Rough figures, taken from calculations and perturbed at random

formula	space group	system	method	remark	result
c-Si	-	Zn_Si substitution beside Ga on the Si site	approximate HSE06	-	binding energy, neutral complex from neutral partners 1.39 eV
wurtzite GaN	P63mc	single Be interstitial adjacent to Fe substituting for Ga	approximate HSE06	-	binding energy of the neutral pair 2.18 eV
4H-SiC	P63mc	B occupying one C site as a nearest neighbour of the Si_C substitutional defect	approximate HSE06	-	fixed-charge binding energy for B_C(0) + Si_C(+1) → B_C–Si_C(+1) 0.87 eV
m-HfO2	-	substitutional Ca on the Hf site adjacent to the Si_Hf substitutional defect	approximate HSE06	-	pair binding energy (Ca_Hf(-2) + Si_Hf(0) → Ca_Hf–Si_Hf(-2)) 0.46 eV
wurtzite AlN	-	Ca on the Al site paired with Ga in place of one Al atom	approximate HSE06	-	energy lowering upon pairing, Ca_Al(-1) + Ga_Al(0) → Ca_Al–Ga_Al(-1) 0.25 eV
diamond-cubic Ge	-	interstitial F beside N at a Ge site	approximate HSE06	-	binding energy at E_F = the conduction band's bottom 0.91 eV
alpha-quartz SiO2	-	nearest-neighbor pair of zirconium at a silicon site and carbon at a silicon site	approximate HSE06	-	energy released by the reaction C_Si(0) + Zr_Si(-1) → C_Si–Zr_Si(-1) 1.64 eV
baddeleyite (ZrO2)	-	nearest-neighbor pair of a Mg atom occupying a Zr site and Hf at a Zr site	approximate HSE06	the host may rearrange around Hf_Zr–Mg_Zr(+1); the host may rearrange around Mg_Zr(+2)	pair binding energy for a Fermi level at the host's own trapped hole's level -0.35 eV